Estimates, from a fitted model

For each compound: ML-estimated elastic stiffness constant C12 [GPa]; ML-estimated Debye temperature [K]
O₁₂Pr₃Ru₅ = 125 437
Mo₄.₅Os₀.₅PB₂ = 195 477
InNiTm₄ = 42.5 210
Li14SiPbI6O7 = 25.8 252
Fe₀.₅Mn₀.₅ = 93 448
LuCo6Ge5Ga = 93 427
Al₆Pd₉Si₃Ti₄ = 118 332
F₃Mg₃O = 66 698
Al₀.₉Ga₀.₁Ag = 71 302
Al₁.₉Ga₀.₁Cu = 70 424
Fe₀.₉Te₀.₁ = 86 347
Ho₁.₀₄Ga₀.₉₆O₃ = 124 494
Mg₀.₉₈₂Fe₀.₀₁₈O₂H₂ = 43.2 579
Ag₁₆Ba₂HgS₁₁ = 40.8 170
F₂ (P6₃/mmc) = 3.57 156
Fe₀.₂Mo₀.₈ = 160 419